C2H12FRhN6O8S2 (space group C2/c, No. 15) by ML-r2SCAN+rVV10 -> electron effective mass along the c axis 7 m_e
La4O4S3 (space group Amm2) by ML-DFT (r2SCAN) -> electron effective mass along the c axis 2.8 m_e